Properties predicted by machine learning (not simulated directly).

1. Zr8Zn3Co2Rh6Se9 (space group Cm): ML-r²SCAN ΔE_f -1.01 eV/atom